ML estimates for possibly hypothetical materials.

formula & method & remark & conduction band offset ΔE_c (positive if lower in the first layer) [eV] \\
\hline
In0.8125Ga0.1875As/In0.5Al0.5As on InP(001) & ML-HSE06 + SOC & this method failed a lab check & 0.66 \\
Al0.75Ga0.25As/AlAs0.3125P0.6875 on GaAs(001) & ML-HSE06 + SOC & this method failed a lab check & -0.45 \\
ZnSe/GaAs0.4375P0.5625 on Cd0.625Mg0.375S(110) & ML-HSE06 + SOC & this method failed a lab check & -0.02 \\
In0.125Al0.875N/In0.1875Al0.125Ga0.6875N on GaN(0001) & ML-HSE06 + SOC & this method failed a lab check & -1.01 \\
Hg0.125Zn0.875S0.1875Se0.8125/In0.1875Al0.8125As0.3125Sb0.6875 on In0.625Al0.375As(001) & ML-HSE06 + SOC & this method failed a lab check & 0.76 \\
AlSb/AlxGa1−xSb (x = 0.9375) heterostructure (substrate: InAs(110)) & ML-HSE06 + SOC & this method failed a lab check & -0.01 \\
InxGa1−xAs (x = 0.8125)/AlAs heterostructure (substrate: AlP(001)) & ML-HSE06 + SOC & this method failed a lab check & 0.39 \\
In0.5Ga0.5P/Zn0.3125Mg0.6875S on GaAs(001) & ML-HSE06 + SOC & this method failed a lab check & 0.30 \\
CdS/In0.125Al0.75Ga0.125As heterostructure (substrate: GaAs0.125Sb0.875(001)) & ML-HSE06 + SOC & this method failed a lab check & 0.68 \\
AlxGa1−xSb (x = 0.375)/AlSb heterostructure (substrate: GaAs0.125Sb0.875(001)) & ML-HSE06 + SOC & this method failed a lab check & 0.01 \\
In0.25Al0.3125Ga0.4375As/AlAs0.375Sb0.625 on GaSb(001) & ML-HSE06 + SOC & this method failed a lab check & 0.70 \\
Al0.5Ga0.5As0.625Sb0.375/In0.25Al0.6875Ga0.0625As heterostructure (substrate: InP(001)) & ML-HSE06 + SOC & this method failed a lab check & -0.11 \\
In0.9375Ga0.0625As0.875P0.125/AlAs1−xSbx (x = 0.3125) heterostructure (substrate: InP(110)) & ML-HSE06 + SOC & this method failed a lab check & 0.90 \\
In0.0625Al0.9375As0.0625P0.9375/In0.375Al0.0625Ga0.5625As0.125P0.875 on GaAs0.6875P0.3125(001) & ML-HSE06 + SOC & this method failed a lab check & 0.48 \\
InxGa1−xP (x = 0.8125)/ZnxCd1−xSe (x = 0.875) heterostructure (substrate: Si0.5Ge0.5(001)) & ML-HSE06 + SOC & this method failed a lab check & 0.11 \\
InxAl1−xAs (x = 0.0625)/AlAs1−xPx (x = 0.25) heterostructure (substrate: AlP(001)) & ML-HSE06 + SOC & this method failed a lab check & -0.05 \\
AlxGa1−xP (x = 0.5)/Ge heterostructure (substrate: GaP(001)) & ML-HSE06 + SOC & this method failed a lab check & 0.08 \\
InxGa1−xAs (x = 0.5)/Al0.1875Ga0.8125As0.9375Sb0.0625 heterostructure (substrate: Si0.5625Ge0.4375(001)) & ML-HSE06 + SOC & this method failed a lab check & 0.46 \\
In0.8125Al0.1875As/In0.3125Al0.6875As0.25Sb0.75 on Zn0.52Cd0.48Se(110) & ML-HSE06 + SOC & this method failed a lab check & 0.66 \\
Cd0.375Mg0.625S0.1875Te0.8125/CdS0.375Te0.625 on CdTe(001) & ML-HSE06 + SOC & this method failed a lab check & -0.70 \\
In0.4375Al0.5625As0.5625P0.4375/Si0.1875Ge0.6875Sn0.125 heterostructure (substrate: Si(001)) & ML-HSE06 + SOC & this method failed a lab check & -0.03 \\
GaAs0.875P0.125/GaSb on In0.25Al0.75Sb(001) & ML-HSE06 + SOC & this method failed a lab check & 0.74 \\
InxAl1−xAs (x = 0.6875)/GaAs1−xSbx (x = 0.5625) heterostructure (substrate: GaSb(001)) & ML-HSE06 + SOC & this method failed a lab check & 0.09 \\
InxGa1−xP (x = 0.9375)/AlAs1−xSbx (x = 0.375) heterostructure (substrate: InAs(001)) & ML-HSE06 + SOC & this method failed a lab check & 0.54 \\